ZrBi$_{35}$As$_{7}$Pd$_{2}$Se$_{31}$ (space group Cmm2, orthorhombic) / ML-r2SCAN+rVV10 / CIELAB lightness: 77.8